# Machine-learning estimates for materials that may not exist (not first-principles results)

Ag3PS4 (Pmn21), Ag vacancy
functional: ML-r2SCAN with HSE06 band edges
remark: further charges may be stable
(0/-) charge transition level above the VBM: 0.12 eV

Sr4Ti4CO14 (#119), O self-interstitial
functional: ML-r2SCAN with HSE06 band edges
remark: further charges may be stable
(0/-) charge transition level above the VBM: 1.89 eV

Cu4HfSe4 (#121), Hf monovacancy
functional: ML-HSE06
remark: further charges may be stable
(0/-) charge transition level above the VBM: 0.66 eV

Cd3Se2S (#9), In at the Cd position
functional: ML-r2SCAN+rVV10 with HSE06 band edges
remark: further charges may be stable
(0/-) charge transition level above the VBM: 2.03 eV

CdTe (cadmium telluride) (#14), N at the Te position
functional: ML-r2SCAN+rVV10 with HSE06 band edges
remark: further charges may be stable
(0/-) charge transition level above the VBM: 0.06 eV

BaZnAsF (#129), Li at the Zn position
functional: ML-r2SCAN with HSE06 band edges
remark: further charges may be stable
(0/-) charge transition level above the VBM: 0.04 eV

ZnAl2GeN4 (#121), Si at the N position
functional: ML-DD-RSH-CAM
remark: further charges may be stable
(0/-) charge transition level above the VBM: 3.30 eV

Ca(N3)2 (Fddd), C on N's site
functional: ML-r2SCAN with HSE06 band edges
remark: further charges may be stable
(0/-) charge transition level above the VBM: 1.89 eV

NaDySe2 (#166), N at the Se position
functional: ML-HSE06
remark: further charges may be stable; 4f levels left out
(0/-) charge transition level above the VBM: 0.34 eV

Ca5ZnO6 (C2/m), Na on Ca's site
functional: ML-r2SCAN with HSE06 band edges
remark: further charges may be stable
(0/-) charge transition level above the VBM: 0.95 eV

BaPdTeO6 (#149), Zr at the O position
functional: ML-DD-RSH-CAM
remark: further charges may be stable
(0/-) charge transition level above the VBM: 3.58 eV

Ga2AsP (P-4m2), Mn on Ga's site
functional: ML-r2SCAN with HSE06 band edges
remark: further charges may be stable
(0/-) charge transition level above the VBM: 0.35 eV

Li3AlF6 (lithium hexafluoroaluminate) (#33), Fe at the Al position
functional: ML-HSE06
remark: further charges may be stable
(0/-) charge transition level above the VBM: 5.89 eV

HfMoO4 (#13), Ac at the Hf position
functional: ML-r2SCAN with HSE06 band edges
remark: further charges may be stable
(0/-) charge transition level above the VBM: 0.59 eV

CsBa2Sc2AlSe2O13 (#147), vanadium at the Al position
functional: ML-HSE06
remark: further charges may be stable
(0/-) charge transition level above the VBM: 3.61 eV

MgV2Se3 (#194), Co at the Mg position
functional: ML-DD-RSH-CAM
remark: further charges may be stable
(0/-) charge transition level above the VBM: 2.11 eV

K5PaSe5 (#12), Pm at the K position
functional: ML-r2SCAN+rVV10 with HSE06 band edges
remark: further charges may be stable; 4f levels left out
(0/-) charge transition level above the VBM: 2.60 eV

BaHf(BO3)2 (#167), O monovacancy
functional: ML-HSE06
remark: further charges may be stable
(0/-) charge transition level above the VBM: 5.53 eV

GdCuOS (#129), Cu monovacancy
functional: ML-DD-RSH-CAM
remark: further charges may be stable
(0/-) charge transition level above the VBM: 0.04 eV

ZnSiAsP (Cc), Nb on Si's site
functional: ML-HSE06
remark: further charges may be stable
(0/-) charge transition level above the VBM: 1.32 eV

H10C10N (P-1), H on C's site
functional: ML-r2SCAN with HSE06 band edges
remark: further charges may be stable
(0/-) charge transition level above the VBM: 2.34 eV

CuAlGeSe4 (#82), Mg at the Al position
functional: ML-r2SCAN+rVV10 with HSE06 band edges
remark: further charges may be stable
(0/-) charge transition level above the VBM: 0.13 eV

Rb2Pd3Se4 (Fddd), F on Se's site
functional: ML-r2SCAN+rVV10 with HSE06 band edges
remark: further charges may be stable
(0/-) charge transition level above the VBM: 1.29 eV

Cu2ZnGeSe2S2 (#31), Mn at the Zn position
functional: ML-DD-RSH-CAM
remark: further charges may be stable
(0/-) charge transition level above the VBM: 1.95 eV